Surrogate-model predictions

Pnma TiB(001) on R-3m RbLuSe2(10-14) was studied in ML-predicted r2SCAN+rVV10 (remark: this method failed a lab check: work of separation), where its work of separation equals 1.2 J/m^2.
the Cs(111)/V₈N(100) interface was studied in ML-predicted r2SCAN+rVV10, where its work of separation equals 0.8 J/m^2.
the Al(100)/TaSi₂(0001) interface was studied in ML-predicted r2SCAN+rVV10, where its work of separation equals 3 J/m^2.
the Mo₃Si(100)/CoPt(100) interface was studied in ML-predicted r2SCAN+rVV10, where its work of separation equals 4.5 J/m^2.